Machine-learning estimates, not calculations

crystal & system & theory & remark & transition level above valence band (-2/-4) [eV] \\
\hline
m-HfO2 & single In atom replacing Hf and interstitial N on neighbouring sites & ML-HSE06 & shallow levels aren't counted & 3.92 \\